Machine-learning estimates, not calculations

tetragonal WSi2(101)/hexagonal SrCuAs(0001) stack
functional: ML-predicted r2SCAN+rVV10
remark: this method failed a lab check: work of separation
work of separation: 1.2 J/m2

tetragonal W2B(001)/trigonal CaMg2Sb2(0001) stack
functional: ML-predicted r2SCAN+rVV10
remark: this method failed a lab check: work of separation
work of separation: 2.1 J/m2